Machine-learning estimates, not calculations

baddeleyite-type HfO2, Si on Hf's site next to Te on O's site by ML-predicted HSE06 (remark: shallow levels aren't counted) → CBM-referenced depth of ε(+6/+4) 4.83 eV
4H-SiC, Ge_Si-Se_Si complex by ML-estimated HSE06 (remark: shallow levels aren't counted) → location of ε(+1/0) above the valence band edge 2.18 eV